Estimates for ideal, clean interfaces

a film of orthorhombic ZrPtGe(101) on monoclinic AsS2(100) was studied in surrogate r2SCAN+rVV10 (remark: this method failed a lab check: work of separation), where its ideal work of separation equals 1.98 J/m².
a film of cubic CoGa(110) on trigonal Li2CeP2(0001) was studied in surrogate r2SCAN+rVV10 (remark: this method failed a lab check: work of separation), where its ideal work of separation equals 1.08 J/m².
Within surrogate r2SCAN+rVV10, Cmcm ZrSi2(001) on Fm-3m Co2MnGe(100) is found to have an ideal work of separation of 4.18 J/m².
Within surrogate r2SCAN+rVV10, Ti(0001) on a WO3(001) substrate (remark: this method failed a lab check: a work of adhesion's change between two substrates) is found to have an ideal work of separation of 3.78 J/m².